Surrogate-model predictions

bulk hexagonal BN, complex of substitutional hafnium on the boron sublattice and a scandium atom occupying a boron site; ML-HSE06 (remark: shallow levels aren't counted); ε(+1/0) measured down from the conduction band edge 1.86 eV